ML estimates for materials that may not exist (not calculations):

Calculations on CaAu₆Co₄ [P6̄m2] with ML-r2SCAN yield a resistivity times mean free path along worst axis of 20.9 ×10⁻¹⁶ Ω m².
Calculations on a-Mg₀.₄₁Sn₀.₂₅Ge₀.₁₈In₀.₁₆O₁.₅₁ with ML-r²SCAN+rVV10 (remark: a learned potential made the glass) yield a mean bond length of 2.027 Å.